- Y$_{15}$LuO$_{24}$ [C2], (011) face: ML-r2SCAN surface energy 1.24 J/m²
- C$_{2}$H$_{5}$LiO$_{2}$ [P1], (11$\bar{2}$) face: ML-r2SCAN+rVV10 surface energy 0.25 J/m²